The following values are all machine-learning estimates of the named functional's results, rather than calculations or measurements. Some random noise has been added.

For a system consisting of a film of Pd(001) on rutile-type SnO2(101) with H at 3.1 atoms per nm² at the interface (remark: this method failed a lab check: a work of adhesion's change between two substrates), the estimated r2SCAN+rVV10 work of separation is 1.96 J/m2.
The predicted relaxed separation work (lower of the values for leaving the impurity on the film or on the substrate) for an overlayer of Zn(0001) on V-ended V3Si(111) (A15 structure) with 4.0 atoms of B per square nanometre at the buried interface (remark: not checked against measurements), using estimated r2SCAN, is about 2.92 J/m2.
For Ta(110) on In2O3(110) (bixbyite structure) with H at an areal density of 9.6 nm^-2 trapped beneath the film (remark: this method failed a lab check: a work of adhesion's change between two substrates), the work of adhesion (energy per area to part the interface into relaxed surfaces, leaving the impurity where the energy is lower) at the estimated r2SCAN+rVV10 level of theory is about 2.1 J/m².
With exchange and correlation described by estimated r2SCAN, the relaxed film-substrate work of separation for Rh(111) bonded to rutile-type IrO2(110) with C impurities at 1.7e14 cm⁻² in between (remark: not checked against measurements) is 2.03 J/m².
Estimated r2SCAN+rVV10 interfacial work of separation (both surfaces relaxed, impurity retained by the one that binds it more strongly) for Pd(111) on HfO2(111) (baddeleyite structure) with an amount of N equivalent to 0.40 ML between them (remark: this method failed a lab check: a work of adhesion's change between two substrates): 0.87 J/m².
